Surrogate-model predictions for real and hypothetical materials (not first-principles results)

When the interface between Rh(111) and Ti5Si3(10−10) (Mn5Si3 type) is calculated with ML-r2SCAN+rVV10 (remark: this method failed a lab check), the work of separation is 5.35 J/m². We ran ML-r2SCAN+rVV10 on the interface between Ag(001) and ZnAl2O4(001) (spinel type) (remark: this method failed a lab check) and found that its work of separation is 0.75 J/m². When the interface between Cr(110) and PtCoO2(11−20) (delafossite type) is calculated with ML-r2SCAN+rVV10 (remark: this method failed a lab check), the work of separation is 3.82 J/m². When the interface between Ru(0001) and NaF(001) (rock salt type) is calculated with ML-r2SCAN+rVV10 (remark: this method failed a lab check), the work of separation is 0.44 J/m². When the interface between Au(001) and AlF3(10−10) (rhombohedral trifluoride type) is calculated with ML-r2SCAN+rVV10 (remark: this method failed a lab check), the work of separation is 0.21 J/m². We ran ML-r2SCAN+rVV10 on the interface between Ir(001) and NaF(110) (rock salt type) (remark: this method failed a lab check) and found that its work of separation is 0.73 J/m². When the interface between Pt(111) and NbN(110) (rock salt type) is calculated with ML-r2SCAN+rVV10 (remark: this method failed a lab check), the work of separation is 4.00 J/m². We ran ML-r2SCAN+rVV10 on Fe(110) on Ni2Si(100) (Co2Si structure) (remark: this method failed a lab check) and found that its work of separation is 4.14 J/m². We ran ML-r2SCAN+rVV10 on the interface between W(110) and YAlO3(100) (orthorhombic perovskite type) (remark: this method failed a lab check) and found that its work of separation is 1.83 J/m². We ran ML-r2SCAN+rVV10 on Au(001) on Ti-ended Ti5Si3(0001) (Mn5Si3 structure) (remark: this method failed a lab check) and found that its work of separation is 3.50 J/m². We ran ML-r2SCAN+rVV10 on Rh(001) on MgB-ended MgB2(10−14) (aluminium diboride structure) (remark: this method failed a lab check) and found that its work of separation is 4.13 J/m². We ran ML-r2SCAN+rVV10 on Cu3Au(111) on CeO2(111) (fluorite structure) (remark: this method failed a lab check) and found that its work of separation is 1.13 J/m². When the interface between Pb(001) and Al-terminated LiAlO2(101) (γ-LiAlO2 type) is calculated with ML-r2SCAN+rVV10 (remark: this method failed a lab check), the work of separation is 0.59 J/m². When the interface between Fe(110) and B-terminated W2B(001) (CuAl2 type) is calculated with ML-r2SCAN+rVV10 (remark: this method failed a lab check), the work of separation is 4.90 J/m². When the interface between Pt(111) and ZrN(001) (rock salt type) is calculated with ML-r2SCAN+rVV10 (remark: this method failed a lab check), the work of separation is 3.94 J/m². When the interface between Ga(010) and SnO2(101) (rutile type) is calculated with ML-r2SCAN+rVV10 (remark: this method failed a lab check), the work of separation is 1.89 J/m².